# Learned estimates of DFT results

At the ML-r2SCANh level, K2Y2B2P4O16(OH)2 (space group P-1) shows an E_form of -2.71 eV atom⁻¹. According to ML-r²SCAN, Mn5CuAg4 (space group P4/mmm) has an E_form of 0.01 eV atom⁻¹. At the ML-r2SCAN+rVV10 level, Rb6Hf2TiSe6Cl3 (space group P-31m) shows an E_form of -1.72 eV atom⁻¹. According to ML-r2SCAN+rVV10, CuPd (110) deposited on HfO2 (001) (baddeleyite structure) (remark: this method failed a lab check) has an ideal work of separation of 1.41 J m⁻². At the ML-r2SCAN with HSE06 band edges level, Co substituting for O (CoO) in copper oxyselenite (space group P2_13) (in the growth environment that most promotes this defect) (remark: further charges may be stable) shows a defect formation enthalpy with the Fermi energy at midgap of 3.28 eV. At the ML-r²SCAN level, a neutral vacant Zn site (VZn) in LaAgZn3 (space group P2/m) (under zinc-rich conditions) shows an E_form of 0.89 eV. According to ML-r²SCAN, the (331) facet of CaIr2 (space group Fd-3m) has a γ_surf of 1.82 J m⁻². At the ML-r²SCAN level, the (001) facet of C2O2 (space group Pbca) shows an ionization energy of 8.64 eV. According to ML-r2SCAN with HSE06 band edges, vanadium substituting for Mg in MgGa2SiAs4 (space group I-42m) (remark: further charges may be stable) has a trap level Et − Ev (0/+) of 0.84 eV. At the ML-HSE06+D3 level, K2CO3 (space group Cmc21) shows a predicted band gap of 5.77 eV. According to ML-r²SCAN, the (001) facet of Mg2Mn2Al3Rh5Se16 (space group P2/m) has an ionization energy of 5.41 eV. According to ML-rev-vdW-DF2, ditungsten nitride (space group P6_3/mmc) has a predicted band gap of 0.00 eV. According to an ML model of the study of a defect (r2SCAN+rVV10, against HSE06's band edges), S substituting for Se (SSe) in ScInSe2 (space group R-3m) (remark: further charges may be stable) has a formation energy of the defect with the Fermi level at mid-gap, under growth conditions that favour it of 0.23 eV. At the ML-HSE06 level, RbTlSnBr4 (space group Pmmm) shows a predicted band gap of 2.25 eV. According to ML-r2SCAN+U, PuBiF7 (space group P2_1) has an E_form of -3.26 eV atom⁻¹. According to ML-r2SCAN+rVV10, a bilayer of AcTe (remark: this method failed a lab check) has a W_sep of 0.347 J m⁻². At the ML-r2SCAN+rVV10 level, Ir (111) deposited on LiCl (001) (rock salt structure) (remark: this method failed a lab check) shows an ideal work of separation of 0.47 J m⁻². According to an ML model of a dielectric-dependent hybrid + SOC, PbHfO3/Ba0.5Sr0.5HfO3 on Ba0.5Sr0.5HfO3(001) (remark: this method failed a lab check) has a band offset CBM(Ba0.5Sr0.5HfO3) − CBM(PbHfO3) of 1.45 eV. According to ML-r2SCAN+rVV10, monolayer WSSe (S side down) on ZrC(100) has a work per unit area to rigidly separate the interface of 0.54 J m⁻². According to ML-r2SCAN+U, Ta4VO12 (space group P1) has an average electron effective mass of 5.4 m0. According to ML-r2SCAN+rVV10, the (100) surface of BiCu3S4 (space group Pmn21) has a γ_surf of 0.46 J m⁻². At the ML-r2SCAN+rVV10 with HSE06 band edges level, P4/nmm BaHfN2(001) on P63mc AlN(11-20) shows a band offset VBM(BaHfN2) − VBM(AlN) of 0.68 eV. According to ML-r2SCAN+rVV10, Li2MgSnSe4 (space group P1) (remark: without LO-TO splitting) has a highest phonon wavenumber at q = 0 (without LO–TO splitting) of 357 1/cm. According to ML-PBEsol, the (111) facet of lead zirconate (space group Amm2) has a γ_surf of 1.07 J m⁻².